* (404̄1)-oriented rhombohedral Ga₃ZrO₆ surface (No. 148): ML-r2SCAN ionization potential (IP) 5.88 eV
* (100)-oriented orthorhombic CsCaZnBO₅ surface (No. 34): ML-r2SCAN ionization potential (IP) 4.31 eV
* (001)-oriented monoclinic CeSb₃Te₆ surface (No. 11): ML-r2SCAN+rVV10 ionization potential (IP) 4.82 eV
* orthorhombic indium sesquioxide (In₂O₃) (No. 44), (011)-oriented surface: ML-r2SCAN ionization potential (IP) 6.71 eV
* (001)-oriented monoclinic SbCuRuS₄ surface (No. 4): ML-r2SCAN+rVV10 ionization potential (IP) 4.89 eV
* (010)-oriented triclinic LaYSc₂O₆ surface (No. 2): ML-r2SCAN ionization potential (IP) 5.23 eV
* AgGaTe2 (I-42d), (110) surface: ML-r2SCAN+rVV10 ionization potential (IP) 5.37 eV
* (100)-oriented orthorhombic Ca₄Mg₆Po₅Se₅ surface (No. 62): ML-r2SCAN ionization potential (IP) 4.77 eV
* (010)-oriented triclinic Sc₃AsSe₆ surface (No. 1): ML-r2SCAN+rVV10 ionization potential (IP) 5.79 eV
* (102)-oriented tetragonal LiAl₂H₇ surface (No. 91): ML-r2SCAN ionization potential (IP) 6.10 eV
* CaZn2N2 (P-3m1), (10-11) surface: ML-r2SCAN ionization potential (IP) 3.32 eV
* (101̄0)-oriented rhombohedral Li₄BaSb₂ surface (No. 166): ML-r2SCAN+rVV10 ionization potential (IP) 3.16 eV
* CaSiN2 (Pna21), (100) surface: ML-r2SCAN ionization potential (IP) 3.55 eV
* (102)-oriented tetragonal Ba₂CdN₂ surface (No. 139): ML-r2SCAN ionization potential (IP) 2.36 eV
* (131)-oriented orthorhombic Ni₃(VO₄)₂ surface (No. 64): ML-r2SCAN ionization potential (IP) 6.95 eV
* (001)-oriented monoclinic AgCrZrS₄ surface (No. 8): ML-r2SCAN ionization potential (IP) 5.01 eV